Surrogate-model predictions

| Crystal | Symmetry | Case | Method | Result |
|---|---|---|---|---|
| α-quartz SiO2 | - | Zn on Si's site next to a vacancy of Si | estimated HSE06 | binding energy in the neutral charge state 2.68 eV |
| diamond cubic Si | Fd-3m | nearest-neighbour configuration of the Te-on-Si substitution and Ag at a site normally held by Si | surrogate HSE06 | binding energy (positive if they attract) (Fermi level at the valence band's top) 0.82 eV |
| bixbyite In2O3 | Ia-3 | As_In-Zr_In pair | estimated HSE06 | neutral complex dissociation energy 0.26 eV |
| m-HfO2 | - | scandium at a hafnium site beside a nitrogen atom occupying an oxygen site | surrogate HSE06 | binding energy, neutral complex from neutral partners 1.64 eV |
| 4H-SiC | P63mc | Ga-on-C substitution directly beside interstitial Cu | ML-estimated HSE06 | binding energy (positive if they attract) (Ga_C(-1) + Cu_i(+1) → Ga_C–Cu_i(0)) 0.98 eV |
| wurtzite GaN | - | Hf_Ga-Na_Ga pair | surrogate HSE06 | binding energy at E_F = mid-gap 1.09 eV |
| cubic diamond (C) | - | Ga at a site normally held by C directly beside Cl occupying one C site | ML-estimated HSE06 | binding energy (positive if they attract) (between neutral defects) 5.21 eV |
| wurtzite AlN | - | Ag on Al's site next to a vacancy of Al | ML-predicted HSE06 | stabilization energy of the pair in Ag_Al(-2) + v_Al(-2) → Ag_Al–v_Al(-4) -1.14 eV |
| rock-salt MgO | - | Be interstitial and a single B atom replacing Mg side by side | ML-estimated HSE06 | binding energy (positive if they attract) (B_Mg(0) + Be_i(0) → B_Mg–Be_i(0)) 3.31 eV |
| Hf0.5Zr0.5O2 in hafnia's polar orthorhombic form, with Hf and Zr in alternate (001) planes | - | Mg on Zr's site next to interstitial Cr | ML-predicted HSE06 | binding energy, neutral complex from neutral partners 5.97 eV |
| zinc-blende GaAs | - | complex of a C_Ga substitution and a manganese atom occupying a gallium site | estimated HSE06 | complex binding energy with E_F at mid-gap 0.44 eV |
| β-Si3N4 | - | 1NN complex of the C_Si substitutional defect with the Sn-on-Si substitution | ML-predicted HSE06 | binding energy (positive if they attract) (C_Si(0) + Sn_Si(0) → C_Si–Sn_Si(0)) 0.45 eV |
| theta-Al2O3 | - | nearest-neighbour pair of one F atom in place of a host O atom and one As atom in place of a host Al atom | surrogate HSE06 | complex binding energy with E_F at the conduction band's bottom 1.87 eV |
| bulk 2H-MoS2 | - | Sc_Mo-Ni_i pair | ML-HSE06 | binding energy of the neutral pair 1.58 eV |
| InGaZnO4 | P2/m | nearest-neighbor pair of an iron interstitial and a gallium vacancy, an ordered alloy | ML-estimated HSE06 | binding energy for all-neutral constituents 5.8 eV |
| cubic InP | F-43m | complex of rhenium replacing an indium atom and a potassium interstitial | ML-estimated HSE06 | energy lowering upon pairing, Re_In(0) + K_i(+1) → Re_In–K_i(+1) 0.17 eV |